ML estimates for possibly hypothetical materials:

FeZrO₃ in #148 was studied in ML-HSE06, where its estimated E_gap equals 3.17 eV.
Within ML-r2SCAN, an isolated Nb impurity in Mo (molybdenum) in #229 is found to have a solution energy relative to the elemental solute of -0.48 eV.
Within ML-r2SCAN, a (101)-oriented surface of PaAcO₄ in #88 is found to have a surface energy per unit area of 0.99 J/m².
Within ML-r2SCAN, LiSc2Mg8 in C2/m is found to have a B0 of 40.3 GPa.
Within ML-DD-r2SCANH, LaLiS₂ in #166 is found to have an estimated E_gap of 3.49 eV.
YMnCsCl₆ in #149 was studied in ML-r2SCAN+U+rVV10, where its electron band mass equals 5.8 m_e.
GaTiSe in I4/mmm was studied in ML-HSE06, where its estimated E_gap equals 0.00 eV.
Ga₂Ba₃Si₂ in #71 was studied in ML-r2SCAN, where its rigidity modulus equals 25.2 GPa.
Ge₂ON₂(110) [Cmc2₁] covered by Te(10-10) [P3₁21] was studied in ML-r2SCAN+rVV10 (remark: this method failed a lab check), where its work of separation equals 0.70 J/m².
Within ML-HSE06, Sr on Ac's site in AcTi3N5 in P212121 (remark: further charges may be stable) is found to have an acceptor ionization energy (0/1-) of 0.10 eV.
amorphous Si80Y20 oxide was studied in ML-r2SCAN+rVV10 (remark: a learned potential made the glass), where its Young's modulus (Y) equals 71 GPa.
Within an ML model of a dielectric-dependent hybrid+SOC, KTaO₃/K₀.₅Ag₀.₅Ta₀.₇₅Sb₀.₂₅O₃ on a (001) K₀.₅Ag₀.₅TaO₃ substrate (remark: this method failed a lab check) is found to have a conduction-band edge of K₀.₅Ag₀.₅Ta₀.₇₅Sb₀.₂₅O₃ above that of KTaO₃ of 0.20 eV.
Within ML-r2SCAN+rVV10 with HSE06 band edges, Hf₃Ge(110) [P4₂/n]/La₂O₂Te(103) [I4/mmm], fit 4 (remark: this method failed a lab check) is found to have an Ec − EF at the interface of 0.70 eV.
Within ML-r2SCAN, a (100)-oriented surface of BeMgO₂ in #33 is found to have a VBM depth below vacuum of 5.94 eV.
Within ML-HSE06, Ba2YbPt3O7 in Pmmm is found to have an estimated E_gap of 0.00 eV.
the Sb(01-12)/single-layer WS₂ junction was studied in ML-r2SCAN+rVV10, where its unrelaxed work of separation W_sep equals 0.35 J/m².
Within ML-r2SCAN+rVV10, Fe₆Ba₇O₂₁ in #166 is found to have an estimated E_gap of 0.00 eV.
Within ML-r2SCAN, an isolated Bi impurity in Hf (hafnium metal) in #191 is found to have a solution energy relative to the elemental solute of -0.14 eV.
A (001)-oriented surface of Pt₃HoSb₂ in #12 was studied in ML-r2SCAN, where its work function equals 4.35 eV.
Within ML-r2SCAN, a film of TaY on HfO₂, interfacial oxygen 2 nm⁻² (remark: a learned potential made the glass; this method failed a lab check) is found to have an effective metal work function of 3.34 eV.
A (102)-oriented surface of In₅CrY in #123 was studied in ML-r2SCAN, where its work function equals 4.04 eV.
Within ML-HSE06, SnGe₂I₆ in #43 is found to have an estimated E_gap of 2.44 eV.
HfTiMn4 in R3m was studied in ML-r2SCAN, where its plasma frequency ωp equals 2.89 eV.
a film of LaSi on ZrO₂, interfacial oxygen 4.5 nm⁻² was studied in ML-r2SCAN (remark: a learned potential made the glass), where its unrelaxed work of separation equals 3.55 J/m².
Within ML-r2SCAN, a-Co–Fe–Y–Nb (43 at.% Co, 29 at.% Fe, 15 at.% Y and 13 at.% Nb) (remark: a learned potential made the glass; the modulus is about 15% above a fully relaxed glass's) is found to have a Young's modulus (Y) of 104 GPa.
Within ML-r2SCAN+rVV10 with HSE06 band edges, the Sb(0001)/single-layer Sb₂Te₃ junction (remark: this method failed a lab check) is found to have an Ec − EF at the interface of -0.22 eV.
Within ML-HSE06, N on Se's site in Sb2Se3 in P21/m (remark: further charges may be stable) is found to have an acceptor ionization energy (0/1-) of 0.00 eV.
Within ML-r2SCAN+rVV10, P212121 BaGeO3(001) on Fm-3m PtSn2(111) (remark: this method failed a lab check) is found to have a work of separation of 0.63 J/m².
Within ML-r2SCAN, a (011)-oriented surface of Zr₄ScAs₅ in #71 is found to have an adsorption energy E_ads of F at the r2SCAN level of -2.33 eV.
ZrSnSe₄ in #10 was studied in ML-r2SCAN+rVV10, where its E_f equals -0.94 eV/atom.
SrAmAl5Si3O16 in P1 was studied in ML-r2SCAN, where its electron band mass equals 35 m_e.
Within ML-r2SCAN, a (11-20)-oriented surface of SnVTiC in #186 is found to have a surface energy per unit area of 1.78 J/m².